Source of all values: a machine-learned model estimating the named method's output, not calculations or measurements. Some random noise has been added.

For the Pd(111)/cubic perovskite-type KTaO3(110) boundary decorated with an amount of O equivalent to 1/3 ML (remark: not checked against measurements), we find the ML-DFT (r2SCAN) relaxed separation energy per unit area to be about 0.65 J/m2.
For an interface holding 1/3 ML of O between Ni(001) and ZrO2(100) (polar orthorhombic hafnia type) (remark: not checked against measurements), we find the ML-DFT (r2SCAN) relaxed work of adhesion to be 1.15 J/m2.
Modelling Co(0001) deposited over C at 1/4 monolayer coverage on A-type sesquioxide-type La2O3(0001) (remark: not checked against measurements) with ML-DFT (r2SCAN), one finds that the interfacial work of separation is about 1.5 J/m2.
Using ML-DFT (r2SCAN), we find that the relaxed film-substrate work of separation for Sb(0001)/Fe2P-type Pd2Si(11-21) with 2.8 atoms of C per square nanometre between film and substrate (remark: not checked against measurements) is 0.7 J/m2.
